Surrogate-model predictions

Compound	Theory	Work of separation W_sep [J m-2]
V2C(110) covered by SrTl(110)	ML-r2SCAN+rVV10	2.34